At the ML-r²SCAN level, LaRhZn3 in No. 107 shows a localised surface plasmon Q factor (−ε_1/ε_2) for 633 nm light of 0.47. At the ML-r²SCAN level, Ir5Zn in No. 65 shows a localised surface plasmon Q factor (−ε_1/ε_2) for 633 nm light of 0.41. At the ML-r²SCAN level, Mg4GeRuAu2N2 in P4/mmm shows a localised surface plasmon Q factor (−ε_1/ε_2) for 633 nm light of 0.33. At the ML-r²SCAN level, Ba2Rh6InAl in No. 12 shows a localised surface plasmon Q factor (−ε_1/ε_2) for 633 nm light of 0.16. At the ML-r²SCAN level, La4AlNi3Hg3Au4 in No. 162 shows a localised surface plasmon Q factor (−ε_1/ε_2) for 633 nm light of 0.28. At the ML-r²SCAN level, Ba2La3Mg9Sn4Ir6 in No. 13 shows a localised surface plasmon Q factor (−ε_1/ε_2) for 633 nm light of 0.05. According to ML-r²SCAN, HfV3Cr5W4 in I4/m has a localised surface plasmon Q factor (−ε_1/ε_2) for 633 nm light of 0.00. According to ML-r²SCAN, SrNiRuAl2 in No. 119 has a localised surface plasmon Q factor (−ε_1/ε_2) for 633 nm light of 0.28. According to ML-r²SCAN, Nb3PtN in No. 221 has a localised surface plasmon Q factor (−ε_1/ε_2) for 633 nm light of 0.05. At the ML-r²SCAN level, Sr5Au4Zn in No. 123 shows a localised surface plasmon Q factor (−ε_1/ε_2) for 633 nm light of 1.08. According to ML-r²SCAN, YZnSc3 in C2 has a localised surface plasmon Q factor (−ε_1/ε_2) for 633 nm light of 0.09. At the ML-r²SCAN level, CaMgNi4B2Pt4 in No. 6 shows a localised surface plasmon Q factor (−ε_1/ε_2) for 633 nm light of 0.23. According to ML-r²SCAN, La2Ni3IrP4 in P-4m2 has a localised surface plasmon Q factor (−ε_1/ε_2) for 633 nm light of 0.00. At the ML-r²SCAN level, Sr2NiSi2 in No. 12 shows a localised surface plasmon Q factor (−ε_1/ε_2) for 633 nm light of 0.06. At the ML-r²SCAN level, Zn6Bi2Sb in Amm2 shows a localised surface plasmon Q factor (−ε_1/ε_2) for 633 nm light of 0.18. According to ML-r²SCAN, Dy5MgAl2SnIr6 in No. 6 has a localised surface plasmon Q factor (−ε_1/ε_2) for 633 nm light of 0.04. According to ML-r²SCAN, ScRhCuCo in No. 216 has a localised surface plasmon Q factor (−ε_1/ε_2) for 633 nm light of 0.23. According to ML-r²SCAN, Ta18Ni8SnGe5Bi3 in I-4m2 has a localised surface plasmon Q factor (−ε_1/ε_2) for 633 nm light of 0.00. According to ML-r²SCAN, La4ZnAl2 in R-3m has a localised surface plasmon Q factor (−ε_1/ε_2) for 633 nm light of 0.11. At the ML-r²SCAN level, SrMg6Ga2 in P4/mmm shows a localised surface plasmon Q factor (−ε_1/ε_2) for 633 nm light of 0.79. At the ML-r²SCAN level, Zn6Ta2Mo in C2/m shows a localised surface plasmon Q factor (−ε_1/ε_2) for 633 nm light of 0.00. At the ML-r²SCAN level, TmSc8SbTe3O2 in No. 123 shows a localised surface plasmon Q factor (−ε_1/ε_2) for 633 nm light of 0.07. According to ML-r2SCAN+rVV10, Ba3Rh in No. 65 has a localised surface plasmon Q factor (−ε_1/ε_2) for 633 nm light of 0.07. According to ML-r²SCAN, Ba2Mn4AgGe3 in No. 115 has a localised surface plasmon Q factor (−ε_1/ε_2) for 633 nm light of 0.01.